Surrogate-model predictions.

According to ML-r2SCAN with spin–orbit coupling, orthorhombic K2 Li1 O4 V1 in #31 has a CB spin splitting of 0.0 meV.